# Surrogate-model predictions for real and hypothetical materials

When the (111) surface of Be6Ni10Ag8Sb (P4/n) is calculated with ML-r²SCAN+rVV10, the work function is 4.5 eV.
We ran ML-r²SCAN+rVV10 on P-1 CaGe2O5(10-1) grown on I4/mmm Ca4Sb2O(001) (remark: this method failed a lab check) and found that its work of separation is 1.2 J/m².
We ran ML-HSE06+SOC on InGaSb (31.25% In)/In0.25Al0.75As0.4375Sb0.5625, pseudomorphic on InP(001) (remark: this method failed a lab check) and found that its electron barrier from the first layer into the second is 0.3 eV.
We ran ML-r2SCAN meta-GGA on Ca3Sc3Si3Ni (No. 166) and found that its formation energy is -0.6 eV/atom.
We ran ML-r2SCAN meta-GGA on C15H16O4 (No. 4) and found that its static dielectric constant is 3.8.
We ran ML-r²SCANh on copper oxyselenite (No. 198) and found that its electronic permittivity is 4.0.
When GaN(000-1) contacted by Ti3Au is calculated with ML-r2SCAN meta-GGA, the interface energy is -0.5 J/m².
When the Fm-3m VN(100)/R-3m RbTbSe2(10-14) interface is calculated with ML-r²SCAN+rVV10 with HSE06 band edges (remark: this method failed a lab check; 4f levels left out), the electron barrier is 1.0 eV.
We ran ML-HSE06 hybrid DFT on C15H17NO2 (No. 2) and found that its electronic permittivity is 2.8.
When Gd(HF)(AlF4)2F (No. 11) is calculated with ML-r2SCAN meta-GGA, the static dielectric constant is 7.
When melt-quenched amorphous silicon-arsenic-tellurium-sulfur (46 at.% Si, 9 at.% As, 38 at.% Te and 7 at.% S) is calculated with ML-r²SCAN with HSE06's shift (remark: a learned potential made the glass; this method failed a lab check), the predicted Tauc gap is 1.2 eV.
When GaSb/In0.3125Al0.25Ga0.4375As0.75Sb0.25, pseudomorphic on InP0.75Sb0.25(001) is calculated with ML-HSE06+SOC (remark: this method failed a lab check), the hole barrier from the first layer into the second is 0.4 eV.
When In2VAl (No. 123) is calculated with ML-r2SCAN meta-GGA, the plasma frequency is 2.8 eV.
We ran ML-r2SCAN meta-GGA on the (0 1 0) surface of Ag3AsP7 (No. 11) and found that its surface energy is 0.6 J/m2.
We ran ML-r²SCAN, quasi-harmonic to first order on ordered Al0.4Ga0.6Pd3 (No. 2) and found that its mean linear thermal expansion at 300 K by r2SCAN is 13 10⁻⁶/K.
When BiSc0.5In0.5O3/AgNbO3, pseudomorphic on SrHf0.5Sn0.5O3(001) is calculated with an ML model of a dielectric-dependent hybrid+SOC (remark: this method failed a lab check), the electron barrier from the first layer into the second is -1.3 eV.
When the (1 1 2) surface of Mg4HfTi5O16 (No. 8) is calculated with ML-r2SCAN meta-GGA, the surface energy is 1.1 J/m2.
When Sr2NpO3N (No. 71) is calculated with ML-r2SCAN meta-GGA, the hole mass is 2.7 m_e.
When bilayer Cu2As4S3Cl2 is calculated with ML-r²SCAN+rVV10 (remark: this method failed a lab check), the work of separation is 0.35 J/m².
We ran ML-HSE06 hybrid DFT on ZrPO (No. 71) and found that its predicted band gap is 0.0 eV.
We ran an ML model of a learned potential on amorphous Sb70Sc26Y4 oxide and found that its density is 4.4 g/cm³.
We ran ML-HSE06 hybrid DFT on Ca3Fe2Ge3O12 (Ia-3d) and found that its electronic permittivity is 3.7.
We ran ML-r2SCAN meta-GGA on Au3Mo on amorphous HfO2 (remark: a learned potential made the glass) and found that its unrelaxed work of separation is 0.9 J/m².
We ran ML-r²SCAN+rVV10 on melt-quenched amorphous Si21.6B12.8Zr2.2O56.4N7 (remark: a learned potential made the glass) and found that its density is 2.3 g/cm³.
We ran ML-r²SCAN+U on Zn4MnO5 (No. 156) and found that its electron effective mass is 0.22 m_e.
We ran ML-r²SCAN+U on the (-111) surface of Na2Fe3O8 (P-1) (from the bulk band edges) and found that its ionization potential is 6.2 eV.
When N on O's site in C8H7ClO (P212121) is calculated with ML-DD-RSH-CAM (remark: further charges may be stable), the transition level above valence band (0/-1) is 3.5 eV.
When EuCuGa2 (No. 2) is calculated with ML-DFT (PBEsol), the resistivity at 300 K is 45 μΩ cm.
We ran an ML model of a dielectric-dependent hybrid+SOC on Sr0.5Ca0.5SnO3/CaHfO3 on GdScO3(001) (remark: this method failed a lab check) and found that its electron barrier from the first layer into the second is 2.3 eV.
We ran ML-r²SCAN+U+rVV10 on the (0 0 1) surface of V2Ge2O8(OH)2·H2O (No. 18) and found that its ionization potential is 7.8 eV.
We ran ML-r2SCAN meta-GGA on Er2CrTe3Mo3Se9 (P3m1) and found that its shear modulus is 19 GPa.
We ran ML-r²SCAN+rVV10 with HSE06 band edges on S on Sb's site in IrSbS3 (Pnma) (remark: further charges may be stable) and found that its transition level above valence band (+1/0) is 0.2 eV.